Estimates for ideal, clean interfaces

Q: What does surrogate r2SCAN+rVV10 give for a Fm-3m Au(100)/Pnma SrHfO3(101) stack (remark: this method failed a lab check: work of separation)?
A: The W_sep is 1.15 J m⁻².

Task: estimate the surrogate r2SCAN+rVV10 result for a Fm-3m LaSb(100)/Fm-3m CaF2(111) stack (remark: this method failed a lab check: work of separation).
Answer: W_sep 0.45 J m⁻²

Task: estimate the surrogate r2SCAN+rVV10 result for P-6m2 WC(10-10) on Cmcm ZrSi2(010).
Answer: W_sep 4.04 J m⁻²

Task: estimate the surrogate r2SCAN+rVV10 result for a Pm-3m FeCo(110)/P-3m1 La2O2S(0001) stack (remark: this method failed a lab check: work of separation).
Answer: W_sep 1.21 J m⁻²

Task: estimate the surrogate r2SCAN+rVV10 result for P42/mnm CrO2(100) on Fm-3m NbC(100).
Answer: W_sep 1.94 J m⁻²

Q: What does surrogate r2SCAN+rVV10 give for TiN(001) on a zircon-structured YVO4(100) substrate (remark: this method failed a lab check: a work of adhesion's change between two substrates)?
A: The W_sep is 1.16 J m⁻².

Task: estimate the surrogate r2SCAN+rVV10 result for a Pnma PtSi(100)/Fm-3m Ar(100) stack (remark: this method failed a lab check: work of separation).
Answer: W_sep 0.17 J m⁻²

Q: What does surrogate r2SCAN+rVV10 give for an I4_1md NbP(103)/P6_3mc GaN(10-10) stack (remark: this method failed a lab check: work of separation)?
A: The W_sep is 1.84 J m⁻².